Surrogate-model predictions for materials that may not exist.

Formula, Space group, Functional, Static ε_r
Ca₄MgFe₂Si₃O₁₄, "P1, No. 1", ML-r²SCAN, 13
BaMg₂Sn₂Se₆S, "P-1, No. 2", ML-r²SCAN, 13
Mg3Bi2, R-3, ML-r2SCAN and r2SCAN+rVV10, 23
copper cadmium germanium selenide, "I-42m, No. 121", ML-r²SCAN, 14
HgGa₂F₆, "Fd-3m, No. 227", ML-r2SCAN and r2SCAN+rVV10, 10
Sn₃CO₄, "Cmcm, No. 63", ML-r²SCAN, 14
KNiAsO₄, "R-3, No. 148", ML-r2SCAN+U and HSE06, 7
ZrMnF₆, "Fm-3m, No. 225", ML-r2SCAN+U and HSE06, 6.3
BeGa₃As₃Te, "Pmn2₁, No. 31", ML-HSEsol, 11
LiCuCdGeS4, Pna21, ML-r2SCANh, 8
Ca₂AlSbO₆, "R-3, No. 148", ML-r2SCANh, 16
Li2MgSiO4, Pmn21, ML-r2SCAN+U and HSE06, 5.7
corundum-type lutetium sesquisulfide, -, ML-r²SCAN, 15
Sr2BiFeS5, Pnma, ML-r2SCAN+rVV10 and HSE06, 15
Bi₄BaTe₇, "P-3m1, No. 164", ML-r2SCAN and r2SCAN+rVV10, 53
Al₄GeS₄, "Cc, No. 9", ML-r2SCAN and r2SCAN+rVV10, 9
LaHfAsO₆, "P312, No. 149", ML-HSE, 18
SrLi₂SnSeS₃, "P1, No. 1", ML-r2SCAN and r2SCAN+rVV10, 10
Ca₅Mn₂O₈, "Immm, No. 71", ML-r2SCAN and HSE06, 15
Cd₄As₂Te, "Fd-3m, No. 227", ML-HSEsol, 20
β-magnesium dihydride, "Pa-3, No. 205", ML-r²SCAN, 11
dimagnesium stannide, "Fm-3m, No. 225", ML-r²SCAN, 22
C₄H₆MnN₆O₃, "P2₁/c, No. 14", ML-r2SCAN and r2SCAN+rVV10, 5.1
cesium calcium tribromide, "Pnma, No. 62", ML-r2SCAN+rVV10 and HSE06, 7
Ba3La3Ti4NbO18, R3m, ML-r²SCAN, 90
SrLaGa₃O₇, "Cmm2, No. 35", ML-r²SCAN, 13
PuGeF6, Fm-3m, ML-r2SCAN and HSE06, 12
SrY₂ZnO₅, "Fmm2, No. 42", ML-r²SCAN, 22
BiHfSbO₆, "Pba2, No. 32", ML-r²SCAN, 31
cubic perovskite rubidium strontium fluoride, -, ML-r2SCAN+U and HSE06, 13
Na₂SrVF₉, "Ima2, No. 46", ML-r2SCAN and HSE06, 8